Estimated by a model fitted to DFT

F-43m CdSe(100) on R-3m KLaO2(0001) by surrogate r2SCAN+rVV10 => work of separation 0.4 J/m²
ε-ZnO2H2(001) covered by tetragonal BaAu2O4(110) by surrogate r2SCAN+rVV10 => work of separation 1.2 J/m²
SiO2(101) (P4_12_12) covered by hexagonal Re(0001) by surrogate r2SCAN+rVV10 (remark: this method failed a lab check: work of separation) => work of separation 2.6 J/m²
chalcopyrite CuBS2(110) covered by rhombohedral RbDyO2(10-11) by surrogate r2SCAN+rVV10 => work of separation 0.7 J/m²
Pm-3m LaMg(110) on Pm-3m PbTiO3(110) by surrogate r2SCAN+rVV10 (remark: this method failed a lab check: work of separation) => work of separation 3.2 J/m²
cubic NaF(100) covered by cubic SrSe(100) by surrogate r2SCAN+rVV10 => work of separation 0.5 J/m²
I4/mmm ZrH2(101) on P4/mmm TaRu(101) by surrogate r2SCAN+rVV10 => work of separation 3.3 J/m²
hexagonal MoS2(0001) covered by MoSi2-type OsAl2(101) by surrogate r2SCAN+rVV10 => work of separation 0.9 J/m²
cubic CdS(110) covered by C15 ZrW2(100) by surrogate r2SCAN+rVV10 (remark: this method failed a lab check: work of separation) => work of separation 2.6 J/m²
monoclinic Ba3As14(010) covered by antiperovskite Ti3AlN(110) by surrogate r2SCAN+rVV10 (remark: this method failed a lab check: work of separation) => work of separation 3.2 J/m²
hexagonal Nb3S4(10-10) covered by cubic CoGa(111) by surrogate r2SCAN+rVV10 => work of separation 2.5 J/m²
P-3m1 CaCd2Sb2(0001) on F-43m AgI(111)A by surrogate r2SCAN+rVV10 => work of separation 0.6 J/m²